At the ML-r²SCAN level, amorphous Se61S39 (at.%) (remark: a learned potential made the glass) shows an ε(0) of 6.40. At the ML-r²SCAN level, amorphous (TiO2)0.895(Y2O3)0.105 (remark: a learned potential made the glass) shows an ε(0) of 29.1. According to ML-r²SCAN, amorphous Si0.8B0.11Pb0.09O0.81N0.69 (remark: a learned potential made the glass) has an ε(0) of 6.99. According to ML-r²SCAN, amorphous (SiO2)0.63(B2O3)0.295(Al2O3)0.075 (remark: a learned potential made the glass) has an ε(0) of 3.85.